According to ML-DFT-r2SCAN, the magnesium uranium arsenide Mg3UAs4 (space group Cmmm) has a bulk modulus of 69 GPa.
At the ML-r2SCAN+U level, the barium nickel platinum oxide Ba2NiPtO6 (space group P31m) shows a bulk modulus of 81 GPa.
At the ML-DFT-r2SCAN level, La2MgPdSi6 (space group P-1) shows a bulk modulus of 91 GPa.
At the ML-r2SCAN+rVV10 level, C5H3NiO3 (space group P21/c) shows a bulk modulus of 29.6 GPa.
At the ML-DFT-r2SCAN level, the Rh-Bi compound Rh5Bi8 (space group P-1) shows a bulk modulus of 71 GPa.
According to ML-DFT-r2SCAN, Ca2Al12Co21AgPt4 (space group R-3m) has a bulk modulus of 144 GPa.
According to ML-DFT-r2SCAN, LaAu5Ga2 (space group Immm) has a bulk modulus of 105 GPa.
According to ML-r2SCAN+rVV10, the lithium manganese sulfide Li2MnS2 (space group I4/mmm) has a bulk modulus of 43.2 GPa.